According to ML-r2SCAN with HSE06's shift, amorphous Al0.54W0.46O2.19 (remark: a learned potential made the glass; this method failed a lab check) has an estimated optical gap E_opt from Tauc extrapolation of 4.3 eV.

According to ML-r2SCAN with HSE06's shift, amorphous Nb91Si9 oxide (remark: a learned potential made the glass; this method failed a lab check) has an estimated optical gap E_opt from Tauc extrapolation of 4.2 eV.

At the ML-r2SCAN with HSE06's shift level, amorphous Te41Zn41W18 oxide (remark: a learned potential made the glass; this method failed a lab check) shows an estimated optical gap E_opt from Tauc extrapolation of 3.8 eV.

According to ML-r2SCAN with HSE06's shift, amorphous Ge31S28Te41 (remark: a learned potential made the glass; this method failed a lab check) has an estimated optical gap E_opt from Tauc extrapolation of 0.8 eV.